Q: What does ML-r²SCAN give for TaNbSiTe4 (P21)?
A: The bulk modulus B is 29.5 GPa.

Task: estimate the ML-r2SCAN, quasi-harmonic to first order result for Sm5Pt2Bi (I4/mcm).
Answer: αV/3 at 300 K (r2SCAN) 14.3 ×10⁻⁶ K⁻¹

Q: What does ML-r2SCAN with hybrid band edges give for amorphous B1O0.6N0.6 on GaAs (remark: a learned potential made the glass; this method failed a lab check)?
A: The conduction-edge offset (B1O0.6N0.6 relative to GaAs) is 3.56 eV.

Q: What does ML-r2SCAN+rVV10 with HSE06 band edges give for monoclinic Nb2O5(100) on orthorhombic MoO3(100)?
A: The valence-band edge of Nb2O5 above that of MoO3 is 1.42 eV.

Task: estimate the ML-r²SCAN result for a neutral Mg vacancy in Sm4Y3Mg21Cd3Ag15 (Imm2) (Mg-rich).
Answer: defect formation energy 1.05 eV

Q: What does ML-RPBE give for the (001) surface of SMo2Si2B (P4/mmm)?
A: The hydrogen adsorption energy calculated with the RPBE functional is 0.00 eV.

Task: estimate the ML-RPBE result for the (10-1) surface of Ta5Sb2Se2 (C2/m).
Answer: nitrogen adsorption energy calculated with the RPBE functional -0.43 eV

Task: estimate the ML-r²SCAN result for K9Ca7O21 (R-3c).
Answer: modulus of rigidity (G) 27.2 GPa

Task: estimate the ML-r²SCAN result for Ca2SnO4 (Pbca).
Answer: modulus of rigidity (G) 61 GPa

Task: estimate the ML-r2SCAN, with HSE06's ε∞ result for CsBa2UO5 (Immm).
Answer: static dielectric constant κ 16.9

Q: What does ML-r²SCAN give for SmNiSi2 (Cmcm) (remark: 4f levels left out)?
A: The estimated Eg is 0.00 eV.

Task: estimate the ML-r2SCAN+rVV10 result for a cubic Ge(111)/proustite Ag3AsS3(11-20) stack (remark: this method failed a lab check).
Answer: work of interfacial separation 1.17 J m-2

Task: estimate the ML-r2SCAN+rVV10 result for an orthorhombic Nb2B3(010)/TiAs2(10-1) [C2/m] stack (remark: this method failed a lab check).
Answer: work of interfacial separation 3.10 J m-2

Q: What does ML-HSE06 give for Np(RhO4)Cl (P21/c)?
A: The electronic dielectric constant is 5.84.

Q: What does ML-HSE06 give for EuHfO3Cl (C2/m)?
A: The estimated Eg is 3.15 eV.

Task: estimate the ML-r²SCAN result for Hf2Mg16Al7Zn14Cu (Amm2).
Answer: intraband plasma frequency 3.77 eV